Estimated by a model fitted to DFT

- alpha-quartz SiO2, rhenium–gallium complex (Re_Si–Ga_Si): ML-predicted HSE06 hybrid DFT binding energy (positive if they attract) (Ga_Si(-1) + Re_Si(+1) → Ga_Si–Re_Si(0)) 1.17 eV
- ZrO2 (P42/nmc), diffusion of oxygen-site nitrogen via oxygen vacancies, tetragonal, charge state +1: ML-HSE06 hybrid DFT migration barrier 1.21 eV
- diamond cubic Si, palladium–gold complex (Pd_Si–Au_Si): ML-HSE06 hybrid DFT (remark: shallow levels aren't counted) transition level below conduction band (-1/-2) 0.06 eV
- monoclinic HfO2 (P21/c), Sn on Hf's site next to interstitial C: surrogate HSE06 hybrid DFT binding energy (positive if they attract) (Fermi level at mid-gap) 0.46 eV
- SiC (P63mc), diffusion of silicon-site potassium via silicon vacancies, 4H, charge state -1: ML-predicted HSE06 hybrid DFT migration barrier 4.32 eV
- TiO2 (I41/amd), diffusion of interstitial molybdenum, anatase, charge state +4: ML-r2SCAN meta-GGA migration barrier 1.63 eV
- α-GaN, sodium–nitrogen complex (Na_i–N_i): ML-HSE06 hybrid DFT binding energy (positive if they attract) (Fermi level at the valence band's top) -0.73 eV
- bixbyite In2O3 (Ia-3), Te on O's site next to interstitial O: surrogate HSE06 hybrid DFT binding energy (positive if they attract) (Te_O(0) + O_i(-2) → Te_O–O_i(-2)) 0.64 eV
- zinc-blende InP (F-43m), Zr on In's site next to a vacancy of In: ML-predicted HSE06 hybrid DFT (remark: shallow levels aren't counted) transition level above valence band (-1/-2) 0.73 eV
- hexagonal La2O3 (P-3m1), zirconium–arsenic complex (Zr_La–As_La): estimated HSE06 hybrid DFT binding energy (positive if they attract) (Fermi level at the conduction band's bottom) 0.45 eV
- molybdenite (MoS2) (P63/mmc), tantalum–potassium complex (Ta_Mo–K_Mo): ML-estimated HSE06 hybrid DFT binding energy (positive if they attract) (K_Mo(+1) + Ta_Mo(-1) + h⁺ → K_Mo–Ta_Mo(+1)) 0.75 eV
- cubic GaAs, lutetium–germanium complex (Lu_Ga–Ge_Ga): ML-predicted HSE06 hybrid DFT binding energy (positive if they attract) (between neutral defects) 0.02 eV